# Estimates from a network trained on simulations for possibly hypothetical materials

compound	space group	case	functional	E_vac − EF [eV]
Hf2CoN	Cmcm	(010) facet	ML-r²SCAN	3.7
HfRhAu2	Pmmn	(001) facet	ML-r²SCAN	4.8